## MgV2O6 (space group C2/m)
ML-r²SCAN results
effective mass of a hole (m*h): 3.2 m_0

## glassy Ge-Se-As (32 at.% Se and 22 at.% As, balance Ge)
ML-r2SCAN with HSE06's shift results
remark: a learned potential made the glass; this method failed a lab check
predicted Tauc band gap: 0.6 eV

## glassy SiAlON (34.8 at.% Si, 2.2 at.% Al, 42.8 at.% O and 20.1 at.% N)
ML-r²SCAN results
remark: a learned potential made the glass
static relative permittivity: 5.4

## Co2Si/diamond (001) interface
ML-r²SCAN results
interfacial energy γ: 4.1 J/m^2

## glassy aluminum hafnium zirconium oxide (Hf/(Al+Hf+Zr) = 0.44, Zr/(Al+Hf+Zr) = 0.1)
ML-r2SCAN+rVV10 results
remark: a learned potential made the glass
energy of formation ΔEf: -3.5 eV per atom

## ErSb/InGaP2 (110) interface
ML-r²SCAN results
interfacial energy γ: 0.1 J/m^2

## Ba3MgAu5 (space group P-62m), (30-31) surface
ML-r²SCAN results
surface energy σ: 0.6 J/m^2

## junction between Ca0.5Pb0.5HfO3 and SrZr0.25Hf0.75O3, pseudomorphic on BaSn0.5Ge0.5O3(001)
an ML model of a dielectric-dependent hybrid + SOC results
remark: this method failed a lab check
conduction band discontinuity ΔEc (positive if higher in the second layer): 0.3 eV

## rutile-structured SnO2 (101) covered by Pb (111)
ML-r2SCAN+rVV10 with HSE06 band edges results
n-SBH: -0.2 eV

## tetragonal ZnCN2 (110)/trigonal Hf2N2S (0001) interface
ML-r2SCAN+rVV10 with HSE06 band edges results
valence band discontinuity ΔEv (positive if higher in the film): -1.2 eV

## junction between Al0.625Ga0.375As and In0.25Al0.125Ga0.625As0.5P0.5, pseudomorphic on GaAs(001)
ML-HSE06 + SOC results
remark: this method failed a lab check
valence band discontinuity ΔEv (positive if higher in the first layer): -0.1 eV

## junction between PbSn0.5Ti0.5O3 and NaSbO3, pseudomorphic on LaScO3(001)
an ML model of a dielectric-dependent hybrid + SOC results
remark: this method failed a lab check
conduction band discontinuity ΔEc (positive if higher in the second layer): -1.7 eV

## lithium dimolybdate (Li2Mo2O7) (space group P21/m)
ML-r2SCAN+rVV10 results
G: 29 GPa

## Mg2InCo9Ge5B2 (space group Pnc2), Mg and In on each other's sites, charge: 0
ML-r²SCAN results
swap energy ΔE_swap for two nearby atoms: 0.1 eV

## scandium nickel tin telluride Sc2Ni2SnTe (space group P-4m2), (112) slab
ML-r2SCAN+rVV10 results
ionisation energy: 4.0 eV

## glassy Te-As-Ge-Si (37 at.% As, 15 at.% Ge and 6 at.% Si, balance Te)
ML-r2SCAN+D3 results
remark: a learned potential made the glass
per-atom formation energy: 0.1 eV per atom